Estimates for ideal, clean interfaces

P4/mmm BaNb4O6(001) on I-43d Y2C3(100) by surrogate r²SCAN+rVV10 → work of separation 1.97 J/m²
hexagonal WN(10-10)/orthorhombic Bi2TeO5(100) interface by surrogate r²SCAN+rVV10 (remark: this method failed a lab check: work of separation) → work of separation 0.7 J/m²
hexagonal Ti2InN(0001)/tetragonal FePd(001) interface by surrogate r²SCAN+rVV10 → work of separation 4.64 J/m²
Pnma ZrGe(010) on Pm-3m HoHg(100) by surrogate r²SCAN+rVV10 → work of separation 2.76 J/m²